Estimates for ideal, clean interfaces

formula  theory  work of separation [J/m²]
cubic Fe₄N(110) grown on cubic ScSe(100)  ML-estimated r2SCAN+rVV10  2